Machine-learning estimates, not calculations

## monoclinic HfO2 in P21/c, extra, interstitial K atom beside a Cu atom at an interstitial site
surrogate HSE06 results
binding energy (attraction positive) for Cu_i(+1) + K_i(+1) → Cu_i–K_i(+2): -0.02 eV

## 4H-SiC in P63mc, substitutional Mg on the C site and the As-on-Si substitution side by side
ML-HSE06 results
energy released by the reaction As_Si(+1) + Mg_C(0) → As_Si–Mg_C(+1): 1.1 eV

## bixbyite In2O3 in Ia-3, Mo replacing an In atom next to a Cu atom at an interstitial site
ML-estimated HSE06 results
binding energy when E_F lies at the host's own trapped hole's level: -2.09 eV

## ZrSiO4 in I41/amd, one Cl atom in place of a host O atom with Hf occupying one Zr site as its nearest neighbour
ML-estimated HSE06 results
association energy for Cl_O(0) + Hf_Zr(0) → Cl_O–Hf_Zr(0): 0.47 eV